Estimated by a model fitted to DFT

When the +2 state of the Pt interstitial in zircon, ZrSiO4 is calculated with ML-HSE06, the rate-limiting migration barrier is 1.09 eV.
When Cu(i) [+2] in bixbyite Y2O3 is calculated with surrogate r2SCAN, the energy barrier for diffusion (excluding formation) is 0.93 eV.
When interstitially diffusing Ru [+3] in MoS2 (bulk 2H) is calculated with ML-estimated r2SCAN, the long-range migration barrier is 1.35 eV.
When diffusing Ti interstitials in the +1 charge state in monoclinic ZrO2 is calculated with ML-estimated r2SCAN, the activation energy for migration is 2.66 eV.